Surrogate-model predictions

Within ML-estimated HSE06, a Ba_Be substitution next to substitutional hafnium on the beryllium sublattice in wurtzite BeO (remark: shallow levels aren't counted) is found to have a E(+3/+2) − E_VBM of 0.26 eV.

Within ML-predicted HSE06, In_i in the +3 charge state in litharge-type SnO is found to have a migration barrier of 0.83 eV.

Within surrogate HSE06, Al at a site normally held by Zr in the first coordination shell of the Cr interstitial in monoclinic ZrO2 is found to have a binding energy (attraction positive) for Al_Zr(-1) + Cr_i(+1) → Al_Zr–Cr_i(0) of 1 eV.

Mn_i in charge state +2 in zinc-blende GaSb was studied in ML-predicted r2SCAN, where its migration barrier equals 0.55 eV.

Within ML-HSE06, S on O's site next to interstitial Li in HfZrO4 (Pc) (an ordered alloy) is found to have a reaction energy gain for S_O(0) + Li_i(+1) → S_O–Li_i(+1) of 0.13 eV.

Within ML-estimated HSE06, interstitial N next to interstitial Ni in silicon is found to have a neutral-state association energy of 0.76 eV.

The Ti_Ga-K_i complex in In0.5Ga0.5As, with In and Ga in alternate (001) planes (the real alloy is mostly random) was studied in estimated HSE06, where its binding energy in the neutral charge state equals -0.23 eV.

Te on interstitial sites carrying total charge 0 in GaAs (zinc-blende) was studied in estimated HSE06, where its migration energy equals 0.96 eV.

Within ML-predicted HSE06, Ba in interstitial configuration carrying total charge +2 in germanium is found to have a hopping barrier for long-range diffusion of 1.47 eV.

Sn at an Y site paired with interstitial Be in cubic Y2O3 (Ia-3) was studied in estimated HSE06, where its fixed-charge binding energy for Sn_Y(-1) + Be_i(+2) → Sn_Y–Be_i(+1) equals 1.4 eV.

Within estimated HSE06, tin replacing an aluminum atom paired with yttrium substituting for aluminum in α-Al2O3 (remark: shallow levels aren't counted) is found to have a position of the +1/-1 level above the VBM of 5.73 eV.

Within ML-predicted HSE06, the As_Al-Y_Al pair in 2H-AlN is found to have a binding energy for all-neutral constituents of 0.34 eV.

Within ML-HSE06, Mg substituting for Si and the Sc_Si substitutional defect on neighbouring sites in α-quartz SiO2 (remark: shallow levels aren't counted) is found to have an energy of the +1/0 transition above the valence band top of 0.46 eV.

K at an interstitial site next to the Al_C substitutional defect in diamond was studied in ML-predicted HSE06, where its binding energy for Al_C(-1) + K_i(+1) → Al_C–K_i(0) equals 1.25 eV.

Within surrogate HSE06, the F_O-P_Sn complex in rutile SnO2 is found to have a binding energy at E_F = the valence band's top of 0.09 eV.

Within surrogate r2SCAN, Si migration by the vacancy mechanism in TaN (P-6m2) (WC-type, on N's site, paired with a vacancy of N) is found to have a migration barrier of 5.25 eV.